trigonal Al8 Mg3 Mn1 [P3m1, No. 156] by ML-r2SCAN meta-GGA -> plasma frequency 4.2 eV
tetragonal B2 Hf2 W1 [P4/mbm, No. 127] by ML-r2SCAN meta-GGA -> plasma frequency 4.8 eV
monoclinic Co3 Ni1 S4 [P2₁/m, No. 11] by ML-r²SCAN+rVV10 -> plasma frequency 1.9 eV
tetragonal Fe4 Ir1 Ni1 [I4/m, No. 87] by ML-r2SCAN meta-GGA -> plasma frequency 5.0 eV
trigonal Al2 Cu1 Ge2 Zn2 [P-3m1, No. 164] by ML-PBEsol, from the Fermi surface -> mean plasma frequency 5.8 eV
Ca2Ru2Ge2C [C2/m] by ML-r2SCAN meta-GGA -> plasma frequency 3.3 eV
MnNi4Zn2Si [P4/mmm] by ML-r2SCAN meta-GGA -> plasma frequency 5.3 eV
tetragonal Mg1 Sn3 [P4/m, No. 83] by ML-r2SCAN meta-GGA -> plasma frequency 6.7 eV
hexagonal Cu3 La2 Pt3 Sc1 [P6₃/mmc, No. 194] by ML-r2SCAN meta-GGA -> plasma frequency 3.6 eV
trigonal Ir1 Sn3 Ti12 [P312, No. 149] by ML-r2SCAN meta-GGA -> plasma frequency 1.7 eV
tetragonal Fe1 Ga2 Rh5 [I4/mmm, No. 139] by ML-r2SCAN meta-GGA -> plasma frequency 3.4 eV
RuCu3Al4 [Cm] by ML-r2SCAN meta-GGA -> plasma frequency 4.7 eV